InSiTe3 in P-31m, F on Te's site | ML-DD-RSH-CAM (remark: further charges may be stable) | (+/0) defect level above the top of the valence band: 1.04 eV
Al₃Be₂BS₈ in P1, boron-site silicon (Si(B)) | ML-r2SCAN+rVV10 with HSE06 band edges (remark: further charges may be stable) | (+/0) defect level above the top of the valence band: 2.96 eV